These calculated values have been blurred a little, so none is exact.

According to approximate r2SCAN, the energy change on moving the impurity from the main interface site to the As site in the second atomic layer of Al₀.₅Ga₀.₅As for interfacial As-site Sb in the Al₀.₅Ga₀.₅As/GaAs(001) heterostructure (1.56 × 10¹⁴ atoms per square centimeter) equals 0.11 eV.
The approximate HSE06 data give the (-/2-) double acceptor level below the conduction band for the Be–vacancy complex (BeGa–VGa) in cubic gallium monoarsenide (remark: Be_Ga–v_Ga can rearrange into a lower defect) as 0.97 eV.
Within approximate HSE06, the (4+/-) transition level below the conduction band for the C–Zn complex (CN–ZnGa) in wurtzite gallium mononitride comes to about 2.21 eV.
[approximate r2SCAN+rVV10 with HSE06 band edges] The Ec(film) - Ec(substrate) for C2/m Ga2O3(100) on Immm Li2PdO2(001) is -0.89 eV.
If you need the segregation energy at the most favorable site for P in Co at 400 K, approximate r2SCAN gives about -1.59 eV.
